Estimates for ideal, clean interfaces

1. Au(100) on PtAs₂(100): ML-predicted r²SCAN+rVV10 (remark: this method failed a lab check: work of separation) ideal work of separation 2.1 J/m²
2. AuSn(0001) on LaZn(110): ML-predicted r²SCAN+rVV10 ideal work of separation 2.6 J/m²
3. Pd₃Sn(111) on Mo₃Ge(100): ML-predicted r²SCAN+rVV10 ideal work of separation 3.5 J/m²
4. P31c Si3N4(10-10) on Fd-3m Co3O4(110): ML-predicted r²SCAN+rVV10 ideal work of separation 3.5 J/m²